Values estimated by a neural network for known or invented materials (not calculations):

## rhombohedral GeTe (11-20)/tetragonal LuVO4 (100) heterointerface
ML-r²SCAN+rVV10 with HSE06 band edges results
band offset VBM(GeTe) − VBM(LuVO4): 4.0 eV